Surrogate-model predictions

Crystal	Theory	Remark	Interfacial work of separation [J m⁻²]
Cu3Sn(100) on a hexagonal GaN(0001)B substrate	ML-r2SCAN+rVV10	this method failed a lab check: work of separation	2.2
NbSe3(001) on a Nb(110) substrate	ML-r2SCAN+rVV10	-	2.9
P42/mnm RuO2(100) on Fm-3m CoSi2(110)	ML-r2SCAN+rVV10	-	3.4
FeNi(001) on a BaNiF6(10-10) substrate	ML-r2SCAN+rVV10	this method failed a lab check: work of separation	2.2
Ti3O(10-10) on a Hf2Ge(112) substrate	ML-r2SCAN+rVV10	-	3.8
WC(10-11) on an IrO2(110) substrate	ML-r2SCAN+rVV10	-	3.7
Ta(110) on an Ag3AsS4(010) substrate	ML-r2SCAN+rVV10	this method failed a lab check: work of separation	3.5
VRh3(110) on an Er(0001) substrate	ML-r2SCAN+rVV10	-	4.5
FePt(101) on a Ti2AlC(0001) substrate	ML-r2SCAN+rVV10	-	4.8
TmIn3(110) on an AuZn(100) substrate	ML-r2SCAN+rVV10	-	2.3
ScAuSn(110) on a CrSi2(10-10) substrate	ML-r2SCAN+rVV10	-	3.2
Fm-3m Pt(111) on P3121 AlAsO4(01-12)	ML-r2SCAN+rVV10	this method failed a lab check: work of separation	1.5
Pnma YAlO3(100) on R-3c LaAlO3(11-20)	ML-r2SCAN+rVV10	-	3.8
Pt2B(0001) on a NdSb(100) substrate	ML-r2SCAN+rVV10	-	2.4
TiN(100) on a CuSe2(101) substrate	ML-r2SCAN+rVV10	-	1.1
Fm-3m HgPo(110) on Pbcn FeAl3Si2(001)	ML-r2SCAN+rVV10	-	1.9